Estimates for ideal, clean interfaces

We ran estimated r2SCAN+rVV10 on P63/mmc Mg(0001) on Pca21 CoAsS(120) (remark: this method failed a lab check: work of separation) and found that its work of separation is 1.4 J/m².

When the interface between Cu (111) and PdSi (111) is calculated with estimated r2SCAN+rVV10 (remark: this method has passed no lab check, and failed one on pairs that react), the work of separation is 2.7 J/m².

We ran estimated r2SCAN+rVV10 on the tetragonal BaTiO3 (100)/PtP2 (100) interface and found that its work of separation is 1.3 J/m².

We ran estimated r2SCAN+rVV10 on F-43m InP(110) on Fm-3m Na2S(111) and found that its work of separation is 0.4 J/m².

When the Fe (110)/Mo3Ga (110) interface is calculated with estimated r2SCAN+rVV10, the work of separation is 5 J/m².

We ran estimated r2SCAN+rVV10 on the Cu (111)/NbPd3 (112) interface and found that its work of separation is 3.6 J/m².

When the Lu (0001)/YZn (100) interface is calculated with estimated r2SCAN+rVV10, the work of separation is 2.7 J/m².

We ran estimated r2SCAN+rVV10 on Fm-3m Ca(110) on P63/mmc Mg(10-11) and found that its work of separation is 1.1 J/m².

When the FeCo (110)/KI (110) interface is calculated with estimated r2SCAN+rVV10 (remark: this method failed a lab check: work of separation), the work of separation is 0.6 J/m².

When Mo(110) on B-ended AlB2(0001) (aluminium diboride structure) is calculated with estimated r2SCAN+rVV10 (remark: this method has passed no lab check, and failed one on pairs that react), the work of separation is 5 J/m².

When R-3m Pt2Te3(0001) on Pm-3m HoHg(110) is calculated with estimated r2SCAN+rVV10, the work of separation is 1.5 J/m².

When the B13C2 (01-12)/CaF2 (110) interface is calculated with estimated r2SCAN+rVV10 (remark: this method failed a lab check: work of separation), the work of separation is 1.3 J/m².

We ran estimated r2SCAN+rVV10 on R-3c Al2O3(01-12) on Fm-3m Be2C(111) and found that its work of separation is 1.6 J/m².

When the PrPt2 (110)/TaB (001) interface is calculated with estimated r2SCAN+rVV10, the work of separation is 3.8 J/m².

We ran estimated r2SCAN+rVV10 on the Pt2Ge (10-11)/Mn2Au (103) interface and found that its work of separation is 3 J/m².

We ran estimated r2SCAN+rVV10 on the NiGe (001)/HoHg (100) interface and found that its work of separation is 3.2 J/m².

When Fddd Sc2S3(001) on Pnma BaCu2Se2(001) is calculated with estimated r2SCAN+rVV10, the work of separation is 1.1 J/m².

When I4/mcm Hf2Si(001) on P-3m1 Ag2F(10-10) is calculated with estimated r2SCAN+rVV10, the work of separation is 3.9 J/m².

When the AuSn (10-10)/LaCd (100) interface is calculated with estimated r2SCAN+rVV10, the work of separation is 2.4 J/m².

When the YPt2 (110)/Sr2PdO3 (001) interface is calculated with estimated r2SCAN+rVV10 (remark: this method failed a lab check: work of separation), the work of separation is 1.7 J/m².

When the SrTl (100)/InN (10-10) interface is calculated with estimated r2SCAN+rVV10 (remark: this method failed a lab check: work of separation), the work of separation is 1.7 J/m².

We ran estimated r2SCAN+rVV10 on Pna21 MgSiN2(010) on Fd-3m C(110) and found that its work of separation is 2.2 J/m².

When the interface between Cd (0001) and SrF2 (111) is calculated with estimated r2SCAN+rVV10 (remark: this method failed a lab check: a work of adhesion's change between two substrates), the work of separation is 0.3 J/m².

When the NbB (010)/CaTi2O4 (010) interface is calculated with estimated r2SCAN+rVV10, the work of separation is 4 J/m².

When the Mo3B2 (100)/RbF (100) interface is calculated with estimated r2SCAN+rVV10 (remark: this method failed a lab check: work of separation), the work of separation is 1 J/m².

We ran estimated r2SCAN+rVV10 on R-3m Ti8C5(0001) on Pm-3n Mo3Ge(111) and found that its work of separation is 4.5 J/m².

When the CuSe2 (010)/ScSe (100) interface is calculated with estimated r2SCAN+rVV10, the work of separation is 1.8 J/m².

We ran estimated r2SCAN+rVV10 on the MnGa (001)/LaCuOSe (101) interface (remark: this method failed a lab check: work of separation) and found that its work of separation is 1.7 J/m².

We ran estimated r2SCAN+rVV10 on the interface between AgMg (110) and BaO-terminated BaSnO3 (001) (remark: this method failed a lab check: a work of adhesion's change between two substrates) and found that its work of separation is 0.7 J/m².

We ran estimated r2SCAN+rVV10 on the AuSn (10-11)/ZnTe (100) interface (remark: this method failed a lab check: work of separation) and found that its work of separation is 0.8 J/m².

When the Ta2Se (001)/As (0001) interface is calculated with estimated r2SCAN+rVV10, the work of separation is 0.4 J/m².

When the Ta2N (10-10)/ilmenite-type CaSnO3 (0001) interface is calculated with estimated r2SCAN+rVV10 (remark: this method failed a lab check: work of separation), the work of separation is 1.4 J/m².